Surrogate-model predictions

ML-predicted HSE06 predicts that the 1NN complex of the V_C defect with La substituting for C in diamond has an association energy for La_C(0) + v_C(-1) → La_C–v_C(-1) of 9.97 eV.